These calculated values have been blurred a little, so none is exact

compound & symmetry & case & functional & remark & result \\
\hline
monoclinic zirconia & - & interstitial tantalum diffusion, q = +2, unpaired electrons: 1 & approximate r2SCAN meta-GGA & - & ΔE$_m$ ([1 0 1] direction) 2.49 eV \\
gallium arsenide (GaAs) & - & pair made of a zinc substitutional on gallium and the lithium interstitial (Zn$_{\mathrm{Ga}}$–Li$_{\mathrm{i}}$) & approximate HSE06 hybrid DFT & - & complex binding energy (isolated defects minus complex) for Fermi level in the middle of the gap 0.24 eV \\
anatase titanium dioxide & - & pair made of an aluminum substitutional on titanium and an oxygen vacancy (Al$_{\mathrm{Ti}}$–V$_{\mathrm{O}}$) & approximate HSE06 hybrid DFT & - & complex binding energy (isolated defects minus complex) for neutral pair from neutral constituents 3.24 eV \\
wurtzite GaN & P63mc & Si on Ga's site next to a vacancy of N & approximate HSE06 hybrid DFT & - & complex binding energy (isolated defects minus complex) for (Si$_{\mathrm{Ga}}$–V$_{\mathrm{N}}$)[1+] from Si$_{\mathrm{Ga}}$[1+] + V$_{\mathrm{N}}$[0] -0.47 eV \\
ferroelectric orthorhombic hafnium oxide & - & pair made of an yttrium substitutional on hafnium and an oxygen vacancy (Y$_{\mathrm{Hf}}$–V$_{\mathrm{O}}$) & approximate HSE06 hybrid DFT & - & E$_{CBM}$ - E(3−/1−) 0.27 eV \\
β-Ga2O3 & C2/m & Al on Ga's site next to interstitial Ga & approximate HSE06 hybrid DFT & - & complex binding energy (isolated defects minus complex) for (Al$_{\mathrm{Ga}}$–Ga$_{\mathrm{i}}$)[3+] from Al$_{\mathrm{Ga}}$[0] + Ga$_{\mathrm{i}}$[3+] 0.24 eV \\
ZnTe & F-43m & H migration by the interstitial mechanism, zinc-blende, charge -1 & approximate HSE06 hybrid DFT & - & energy barrier for three-dimensional migration 0.91 eV \\
beta-Si3N4 & P63/m & Ti on Si's site next to a vacancy of Si & approximate HSE06 hybrid DFT & the host may rearrange around Ti_Si–v_Si(-2); Ti_Si–v_Si(-4) may not be converged; Ti_Si–v_Si can rearrange into a lower defect & E(4−/2−) - E$_{VBM}$ 2.03 eV \\
α-alumina & R$\bar{3}$c, rhombohedral & pair made of a hafnium substitutional on aluminum and a hafnium substitutional on aluminum (Hf$_{\mathrm{Al}}$–Hf$_{\mathrm{Al}}$) & approximate HSE06 hybrid DFT & - & E(1−/0) - E$_{VBM}$ 6.99 eV \\
zircon-type ZrSiO$_4$ & - & migration of the S$_{\mathrm{O}}$–V$_{\mathrm{O}}$ pair, q = +2 & approximate r2SCAN meta-GGA & - & energy barrier for three-dimensional migration 3.04 eV \\
h-boron nitride & P6$_3$/mmc, hexagonal & pair made of a boron vacancy and a nitrogen vacancy (V$_{\mathrm{B}}$–V$_{\mathrm{N}}$) & approximate HSE06 hybrid DFT & v_B can rearrange into a lower defect & complex binding energy (isolated defects minus complex) for (V$_{\mathrm{B}}$–V$_{\mathrm{N}}$)[1−] from V$_{\mathrm{B}}$[1−] + V$_{\mathrm{N}}$[0] 5.48 eV \\
silicon (Si) & - & pair made of a substitutional boron impurity and the chromium interstitial (B$_{\mathrm{Si}}$–Cr$_{\mathrm{i}}$) & approximate HSE06 hybrid DFT & - & complex binding energy (isolated defects minus complex) for (B$_{\mathrm{Si}}$–Cr$_{\mathrm{i}}$)[0] from B$_{\mathrm{Si}}$[1−] + Cr$_{\mathrm{i}}$[1+] 0.7 eV \\
α-quartz silica & - & pair made of a fluorine substitutional on oxygen and a hafnium substitutional on silicon (F$_{\mathrm{O}}$–Hf$_{\mathrm{Si}}$) & approximate HSE06 hybrid DFT & - & E(1−/1+) - E$_{VBM}$ 4.67 eV \\
ordered Hf$_{0.5}$Zr$_{0.5}$O$_2$ & Pc, monoclinic & pair made of a carbon substitutional on oxygen and a fluorine substitutional on oxygen (C$_{\mathrm{O}}$–F$_{\mathrm{O}}$), ordered alloy & approximate HSE06 hybrid DFT & - & complex binding energy (isolated defects minus complex) for (C$_{\mathrm{O}}$–F$_{\mathrm{O}}$)[1+] from C$_{\mathrm{O}}$[0] + F$_{\mathrm{O}}$[1+] 0.42 eV \\
bulk 2H-tungsten disulfide & - & interstitial arsenic diffusion, q = -1 & approximate r2SCAN meta-GGA & In r2SCAN a form with the displaced host atom further from the guest, or the host further rearranged, lies up to 0.3 eV below the lowest compact form & barrier to migration along the (0 0 1) plane 0.88 eV \\
magnesium oxide (MgO) & - & pair made of a nitrogen substitutional on oxygen and the hydrogen interstitial (N$_{\mathrm{O}}$–H$_{\mathrm{i}}$) & approximate HSE06 hybrid DFT & - & complex binding energy (isolated defects minus complex) for (N$_{\mathrm{O}}$–H$_{\mathrm{i}}$)[0] from N$_{\mathrm{O}}$[1−] + H$_{\mathrm{i}}$[1+] 2.35 eV \\
Y2O3 & Ia-3 & Ga migration by the interstitial mechanism, bixbyite, charge +1 & approximate HSE06 hybrid DFT & - & energy barrier for three-dimensional migration 0.41 eV \\
cubic diamond (carbon) & - & pair made of a substitutional germanium impurity and a substitutional germanium impurity (Ge$_{\mathrm{C}}$–Ge$_{\mathrm{C}}$) & approximate HSE06 hybrid DFT & - & complex binding energy (isolated defects minus complex) for Fermi level at the valence band maximum -2.24 eV \\
germanium (Ge) & - & pair made of a substitutional gallium impurity and the oxygen interstitial (Ga$_{\mathrm{Ge}}$–O$_{\mathrm{i}}$) & approximate HSE06 hybrid DFT & - & complex binding energy (isolated defects minus complex) for (Ga$_{\mathrm{Ge}}$–O$_{\mathrm{i}}$)[1−] from Ga$_{\mathrm{Ge}}$[1−] + O$_{\mathrm{i}}$[0] -0.1 eV \\
fluorite-type calcium fluoride & - & migration of the Ga$_{\mathrm{Ca}}$–V$_{\mathrm{Ca}}$ pair, q = -1 & approximate r2SCAN meta-GGA & - & energy barrier for three-dimensional migration 1.12 eV \\